# Properties predicted by machine learning for known or invented materials (not calculations)

| Crystal | Space group | Case | Theory | Remark | Result |
|---|---|---|---|---|---|
| amorphous Ge0.4In0.32Nb0.22Zr0.06Ox | - | - | ML-r2SCAN | a learned potential made the glass | static dielectric constant 13.4 |
| monoclinic LaY3Hf2P2N10 | Pm | - | ML-PBEsol | - | rigidity modulus 105 GPa |
| Cmc21 BaMgF4(010) on P-3m1 BaMg2Bi2(10-11) | - | - | ML-r2SCAN+rVV10 with HSE06 band edges | - | valence band discontinuity ΔEv (positive if higher in BaMgF4) -7.21 eV |
| orthorhombic CaYCuTe2S | Cmcm | - | ML-r2SCAN and PBEsol+U | - | total (electronic + ionic) dielectric constant 18.9 |
| Mg4Ta6O19 | I23 | - | ML-r2SCAN+rVV10 | without LO-TO splitting | top zone-centre optical mode 878 cm-1 |
| (0 0 1)-oriented tetragonal lanthanum orthotellurate surface | I4_1/acd | from the bulk band edges | ML-HSE06 | - | valence band maximum below the vacuum level 6.36 eV |
| (0001)-oriented hexagonal Ti2CuSb surface | P6_3/mmc | - | an ML model of the study of adsorption in HSE06+D4 (starting from r2SCAN's structures) | - | adsorption energy ΔE_O calculated with HSE06+D4 -3.05 eV |
| monoclinic Sr6Sn5O15 | C2 | - | ML-r2SCAN+U and HSE06 | - | total (electronic + ionic) dielectric constant 22.7 |